| Crystal | Space group | Theory | Mean sound speed [km/s] |
|---|---|---|---|
| Al3Ni2P | P4132 | ML-DFT-r2SCAN | 4.35 |
| CaSnS₃ (calcium tin sulfide) | R-3 | ML-DFT-r2SCAN | 3.02 |
| Sc₂PtGa intermetallic | P2₁/m | ML-DFT-r2SCAN | 2.63 |
| Hf2Cu6Te2Se9S2 | Cm | ML-DFT-r2SCAN | 1.91 |
| Al₄TiO₈ (aluminum titanium oxide) | C2/m | ML-DFT-r2SCAN | 5.99 |
| ordered Ac₃LaSn₁.₅Ge₀.₅Se₂ | Amm2 | ML-DFT-r2SCAN | 2.31 |
| ZrSnW2N6 | P-3 | ML-r2SCAN+rVV10 | 2.47 |
| ordered CoSb₀.₅As₀.₅ | Pmmn | ML-r2SCAN+rVV10 | 3.27 |
| ZnCa₂F₆ (zinc calcium fluoride) | P-31m | ML-r2SCAN+U | 3.27 |
| YAgSbSe₃ | P2₁/m | ML-DFT-r2SCAN | 1.92 |
| MgS₂ (magnesium sulfide) | Pa-3 | ML-DFT-r2SCAN | 4.53 |
| CoPtGe₂ (cobalt platinum germanide) | P2₁/m | ML-DFT-r2SCAN | 3.05 |